Surrogate-model predictions

ML-HSE06 predicts that a defect pair of a Cd substitutional on Al and an As substitutional on Al in theta-aluminium oxide has a binding energy (positive if they attract) (Fermi level at mid-gap) of 1.03 eV.
ML-estimated HSE06 predicts that a defect pair of Co at an interstitial site and a Te substitutional on O in rutile stannic oxide [P4_2/mnm, no. 136] has a binding energy (positive if they attract) (Te_O(0) + Co_i(+2) → Te_O–Co_i(+2)) of 0.31 eV.
ML-predicted HSE06 gives As on Si's site next to interstitial N in alpha-quartz SiO2 [P3221] a binding energy (positive if they attract) (As_Si(+1) + N_i(0) → As_Si–N_i(+1)) of 0.38 eV.
ML-predicted HSE06 predicts that a defect pair of a Ca substitutional on Ge and an Al substitutional on Ge in rutile germanium oxide has a binding energy (positive if they attract) (Al_Ge(0) + Ca_Ge(+1) → Al_Ge–Ca_Ge(+1)) of 1.09 eV.
ML-HSE06 predicts that a defect pair of vanadium at an interstitial site and a B substitutional on Al in wurtzite aluminium nitride has a binding energy (positive if they attract) (Fermi level at the conduction band's bottom) of 1.5 eV.
surrogate HSE06 predicts that a defect pair of Be at an interstitial site and a Cl substitutional on C in 4H-carborundum has a binding energy (positive if they attract) (between neutral defects) of 1.28 eV.
ML-HSE06 gives a defect pair of a Se-site vacancy and a Ba substitutional on Zn in zinc-blende ZnSe a binding energy (positive if they attract) (between neutral defects) of 1.01 eV.
ML-estimated HSE06 gives C on Hf's site next to Si on Hf's site in HfO2 [Pca21] a binding energy (positive if they attract) (C_Hf(-4) + Si_Hf(-2) → C_Hf–Si_Hf(-6)) of 0.45 eV.
ML-predicted HSE06 predicts that a defect pair of C at an interstitial site and a W substitutional on Ga in β-gallia [C2/m, no. 12] has a binding energy (positive if they attract) (Fermi level at mid-gap) of -0.68 eV.
ML-HSE06 gives O on Te's site next to Sc on Cd's site in zinc-blende CdTe [F-43m] a binding energy (positive if they attract) (between neutral defects) of 0.21 eV.
ML-HSE06 predicts that a defect pair of a Ta substitutional on B and a Si substitutional on B in h-boron nitride [P6_3/mmc, no. 194] has a binding energy (positive if they attract) (Si_B(-1) + Ta_B(0) → Si_B–Ta_B(-1)) of 1.46 eV.
ML-HSE06 predicts that Zn on Si's site next to interstitial Mn in diamond cubic Si [Fd-3m] has a binding energy (positive if they attract) (Zn_Si(-2) + Mn_i(+1) → Zn_Si–Mn_i(-1)) of 1.5 eV.
ML-predicted HSE06 predicts that a defect pair of O at an interstitial site and a Cd substitutional on Ga in wurtzite gallium(III) nitride [P6_3mc, no. 186] has a binding energy (positive if they attract) (Cd_Ga(0) + O_i(0) → Cd_Ga–O_i(0)) of 0.73 eV.
ML-predicted HSE06 gives a defect pair of Na at an interstitial site and S at a substitutional site in diamond (carbon) a binding energy (positive if they attract) (S_C(0) + Na_i(+1) → S_C–Na_i(+1)) of 0.91 eV.
ML-predicted HSE06 predicts that a defect pair of Na at an interstitial site and an Y substitutional on Zr in monoclinic zirconium oxide has a binding energy (positive if they attract) (Y_Zr(0) + Na_i(+1) → Y_Zr–Na_i(+1)) of 0.17 eV.
surrogate HSE06 predicts that a defect pair of a native O interstitial and a Sn substitutional on Zn in indium gallium zinc oxide [P2/m, no. 10] (ordered alloy) has a binding energy (positive if they attract) (Sn_Zn(+2) + O_i(-2) → Sn_Zn–O_i(0)) of 2 eV.